# Approximate values from a learned model (not first-principles results)

Q: What does ML-r²SCAN+rVV10 with HSE06 band edges give for indium antimonide (110) on bismuth selenide (0001)?
A: The valence offset (film less substrate) is 1.1 eV.